Rough figures, taken from calculations and perturbed at random

Calculations on Si substituting for In adjacent to a vacant As site in CuAu-I ordered InGaAs2 (P-4m2) (an ordered alloy) with approximate HSE06 (remark: the host may rearrange around Si_In–v_As(0)) yield a transition level above valence band (+2/0) of 0.51 eV.

With approximate HSE06, we obtain for interstitial H directly beside C substituting for N in wurtzite AlN a binding energy (positive if they attract) (C_N(-1) + H_i(+1) → C_N–H_i(0)) of 2.18 eV.

With approximate HSE06, we obtain for the nearest-neighbour pair of substitutional Ti on the Mo site and O occupying one S site in 2H-MoS2 (P63/mmc) a binding energy at E_F = the valence band's top of 0.41 eV.

With approximate HSE06, we obtain for Ga on Sb's site next to Zn on Ga's site in zinc-blende GaSb (F-43m) (remark: Ga_Sb(-1) may not be converged) a binding energy (positive if they attract) (Ga_Sb(-1) + Zn_Ga(-1) → Ga_Sb–Zn_Ga(-2)) of -0.27 eV.

With approximate HSE06, we obtain for an extra H atom between lattice sites and a vacancy left by a missing O atom side by side in bixbyite Sc2O3 an energy gain upon v_O(0) + H_i(-1) → v_O–H_i(-1) of 0.18 eV.

With approximate r2SCAN, we obtain for Cu in interstitial configuration in charge state +2 in HfZrO4 (Pc) (ordered ferroelectric, unpaired electrons: 1) a migration barrier (along [1 0 0]) of 2.48 eV.

Calculations on the C-on-Si substitution paired with substitutional C on the O site at nearest-neighbour distance in α-quartz SiO2 with approximate HSE06 yield an energy of the +2/+1 transition below the conduction band bottom of 6.01 eV.

With approximate HSE06, we obtain for a complex of a carbon atom occupying an oxygen site and strontium in place of one zirconium atom in monoclinic ZrO2 a transition level above valence band (-2/-4) of 3.64 eV.

With approximate r2SCAN, we obtain for interstitial Zr diffusion in Si2N2O (Cmc21) (orthorhombic, charge +2, unpaired electrons: 2) a rate-limiting migration barrier (along [0 0 1]) of 1.26 eV.

With approximate HSE06, we obtain for the W_In substitutional defect as a nearest neighbour of a single Zn atom replacing In in bixbyite In2O3 (Ia-3) an association energy for W_In(+3) + Zn_In(-1) → W_In–Zn_In(+2) of 1.54 eV.

With approximate HSE06, we obtain for substitutional Cd on the In sublattice paired with Cd in place of one In atom in zinc-blende InP (remark: the host may rearrange around Cd_In–Cd_In(+1)) a binding energy (positive if they attract) (Cd_In(-1) + Cd_In(-1) + 3 h⁺ → Cd_In–Cd_In(+1)) of 0.01 eV.

Calculations on Zr at a site normally held by Ga immediately neighbouring a single F atom replacing O in β-Ga2O3 with approximate HSE06 yield a binding energy (positive if they attract) (between neutral defects) of -1.13 eV.